Machine-learning estimates, not calculations

Compound, Theory, Remark, Work of separation [J/m^2]
Pm-3m ThTe(110) on Cmcm InBr(010), estimated r2SCAN+rVV10, this method failed a lab check: work of separation, 0.8
UO3(100) [Pm-3m] on a Ge(100) [Fd-3m] substrate, estimated r2SCAN+rVV10, -, 1.3
VIr3(111) [Pm-3m] on a Na2O(110) [Fm-3m] substrate, estimated r2SCAN+rVV10, this method failed a lab check: work of separation, 1.6
TiSi(210) [Pnma] on a MgTe2(100) [Pa-3] substrate, estimated r2SCAN+rVV10, this method failed a lab check: work of separation, 1
Pm-3n Mo3Si(100) on P6/mmm YB2(10-11), estimated r2SCAN+rVV10, -, 4.2
AlGaAs2(100) [P-4m2] [zincblende (110)] on a Ba2SnO4(001) [I4/mmm] substrate, estimated r2SCAN+rVV10, -, 0.7
ScPd3(110) [Pm-3m] on a Ta2Se(001) [P4/nmm] substrate, estimated r2SCAN+rVV10, -, 1.5
Cu15Si4(100) [I-43d] on a Sr4As2O(001) [I4/mmm] substrate, estimated r2SCAN+rVV10, this method failed a lab check: work of separation, 1.4